{"compound": "orthorhombic Ga1 Y2 Zn1", "space_group": "Imm2", "method": "ML-DFT (r2SCAN)", "lowest-energy plasmon [eV]": 13.2}